ML estimates for real and hypothetical materials (not simulated directly):

Compound, Functional, Remark, Hole barrier from the first layer into the second [eV]
Cd0.125Mg0.875S/In0.0625Al0.9375As0.5625P0.4375 on AlP(001), ML-HSE06 with spin–orbit coupling, this method failed a lab check, -1.85
junction between In0.3125Al0.6875As and AlAs0.375Sb0.625 on InP(110), ML-HSE06 with spin–orbit coupling, this method failed a lab check, -0.46